## stannite-type Cu<sub>2</sub>ZnSnS<sub>4</sub>, (001) facet
ML-r2SCAN results
ionization potential: 4.99 eV

## trigonal BSBr (P-3m1, No. 164), (0001) facet
ML-r2SCAN+D4 results
ionization potential: 6.25 eV

## cubic Ba<sub>2</sub>AlTaO<sub>6</sub> (Fm-3m, No. 225), (111) facet
ML-r2SCAN results
ionization potential: 4.47 eV

## monoclinic Y<sub>4</sub>N<sub>2</sub>OS<sub>2</sub> (C2/m, No. 12), (31-2) facet
ML-r2SCAN results
ionization potential: 4.36 eV

## monoclinic Ca<sub>2</sub>CdAs<sub>2</sub> (P2/c, No. 13), (010) facet
ML-r2SCAN+rVV10 results
ionization potential: 3.82 eV

## SrHfSnS5 (Cmc21), (010) surface
ML-r2SCAN results
ionization potential: 6.20 eV

## Zn2AuSbO6 (Pmna), (111) surface
ML-r2SCAN+rVV10 results
ionization potential: 6.83 eV

## orthorhombic NaAgZrTe<sub>3</sub> (Cmcm, No. 63), (010) facet
ML-r2SCAN results
ionization potential: 3.44 eV

## BaBi2F8 (C2/m), (010) surface
ML-r2SCAN results
ionization potential: 7.57 eV

## rhombohedral CeCr<sub>3</sub>(BO<sub>3</sub>)<sub>4</sub> (R32, No. 155), (0001) facet
ML-r2SCAN results
ionization potential: 3.78 eV

## K2TeS3 (P21/c), (11-2) surface
ML-r2SCAN results
ionization potential: 5.11 eV

## hexagonal CrSeS (P-6m2, No. 187), (10-11) facet
ML-r2SCAN results
ionization potential: 5.53 eV

## rhombohedral KOsCl<sub>6</sub> (R-3, No. 148), (01-12) facet
ML-r2SCAN+rVV10 results
ionization potential: 7.13 eV

## ZnMoTeO6 (P21212), (001) surface
ML-r2SCAN results
ionization potential: 8.18 eV

## triclinic Be<sub>2</sub>Nb<sub>2</sub>O<sub>7</sub> (P-1, No. 2), (001) facet
ML-PBEsol results
ionization potential: 7.57 eV

## Ag2HgSnSe4 (I-42m), (001) surface
ML-r2SCAN results
ionization potential: 5.32 eV

## NiW2S4Cl2 (P-3m1), (0001) surface
ML-r2SCAN results
ionization potential: 5.58 eV

## Zn(NH3)2Cl2 (Cmm2), (100) surface
ML-r2SCAN+rVV10 results
ionization potential: 6.83 eV

## cubic Sc<sub>2</sub>O<sub>3</sub> (Ia-3, No. 206), (111) facet
ML-r2SCAN results
ionization potential: 6.35 eV

## monoclinic Li<sub>2</sub>PbGeSe<sub>4</sub> (Cm, No. 8), (010) facet
ML-r2SCAN results
ionization potential: 5.90 eV

## monoclinic Na<sub>2</sub>Cd<sub>3</sub>SnO<sub>6</sub> (C2/m, No. 12), (001) facet
ML-r2SCAN results
ionization potential: 3.32 eV

## CdBr2S3 (P-1), (100) surface
ML-r2SCAN+rVV10 results
ionization potential: 6.15 eV

## Ca4NbMoAs3O16 (P-1), (010) surface
ML-r2SCAN results
ionization potential: 5.03 eV

## Ba3Ca2Ge2P6 (C2/m), (11-2) surface
ML-r2SCAN results
ionization potential: 3.48 eV